# Machine-learning estimates for known or invented materials (not first-principles results)

crystal, space group, functional, result
La12NiRu2Pt3Rh2, R3, ML-r2SCAN, shear modulus μ 16 GPa
CaLa2Fe2Si4, "Pmn2_1, No. 31", ML-PBEsol, intrinsic resistivity at 300 K 202 μΩ-cm